Within ML-r²SCAN, the crystalline Hf3AlN4–amorphous SiO2 interface (remark: a learned potential made the glass; this method failed a lab check) is found to have an effective workfunction Φ_eff of 4.40 eV.
Within ML-r²SCAN, the (103) facet of Fe6AlSi (space group P4/mmm) is found to have a work function of 4.38 eV.
Within ML-HSE06 with spin–orbit coupling, Zn0.0625Cd0.9375Te/CdTe on CdTe(110) (remark: this method failed a lab check) is found to have a conduction band offset Ec(CdTe) − Ec(Zn0.0625Cd0.9375Te) of 0.00 eV.
Sb47Te41In12 glass was studied in ML-r²SCAN with HSE06's shift (remark: a learned potential made the glass; this method failed a lab check), where its estimated optical band gap (Tauc) equals 0.34 eV.
Within ML-r²SCAN, amorphous Si91Al9 oxynitride with 38% N (remark: a learned potential made the glass) is found to have an estimated energy gap including band tails of 3.75 eV.
The (01-12) surface of La6Mg3Zn2Pd3 (space group R3m) was studied in ML-r²SCAN, where its work function equals 2.86 eV.
Within ML-HSE, BaGe2O3 (space group P21/m) is found to have an ε_inf of 4.36.
Within ML-r²SCAN, amorphous Fe41Si44Ta8B7 (remark: a learned potential made the glass; the modulus is about 15% above a fully relaxed glass's) is found to have an E-modulus of 178 GPa.